Estimates, from a fitted model

Columns: ML-estimated volume per atom [Å³]; ML-estimated thermal conductivity [W/(cm K)]; ML-estimated formation enthalpy per atom [eV per atom]; ML-estimated Debye θ [K]
cubic ZrW1.88S0.12O8 (P213), 17.3 0.038 -2.6 329
Cs2TeMoH6O10, 14.1 0.009 -1.5 229
Ni0.1Fe1.9P, 11.3 0.031 -0.48 490
Sr3Sn2As4, 29 0.013 -0.9 243
rhombohedral MnZr0.9Ti0.1O3 (R3c), 11.9 0.029 -3.0 524
K2LiYbCoS4, 23 0.017 -1.5 249
SrGd4H4SO4, 14.2 0.018 -2.4 355
LaIn3B4O12, 11.2 0.040 -2.6 453
Mg0.7Zn0.3WO4, 11.0 0.031 -2.5 422
RbH11C16Br4O6, 13.2 0.020 -0.30 214
KHfF5, 14.5 0.019 -3.8 267
GdPd0.3S0.7Al, 20 0.09 -1.4 301
TmMn2Ge2, 17.1 0.053 -0.52 322
RbMoCrH3O8, 13.9 0.014 -1.6 244
Cs4SnSb6, 44 0.0056 -0.45 125
Na2OsC3Br3O5 (P-1), 21 0.018 -1.2 174
Na3Co2BiO6, 11.6 0.026 -1.5 384
Sr0.94Mn1.01Te0.99O6, 13.3 0.042 -2.0 414
EuOB4, 10.2 0.12 -1.3 618
Sr3EuB3O9, 12.8 0.029 -3.2 414
Si2Au, 17.7 0.16 -0.03 321
HLaO2, 13.0 0.040 -2.8 341
CaCe2P12, 21 0.024 -0.71 358
Cs7Cu4F15, 19.5 0.010 -2.5 195